Machine-learning estimates, not calculations

We ran estimated r²SCAN on Na hopping between interstitial positions in monoclinic zirconium oxide (ZrO2) (P2_1/c, no. 14) (monoclinic, q = +1) and found that its migration barrier is 2.34 eV. We ran estimated r²SCAN on Sn migration by the vacancy mechanism in SiC (F-43m) (3C, on Si's site, paired with a vacancy of Si, charge +4) and found that its migration barrier is 6.21 eV.